ML-r²SCAN gives the (10-11) facet of barium ruthenium oxide Ba4RuO6 in #167 a surface energy γ of 0.80 J/m². ML-r²SCAN predicts that Y6CSe5(310) in #12 has a surface energy γ of 0.68 J/m².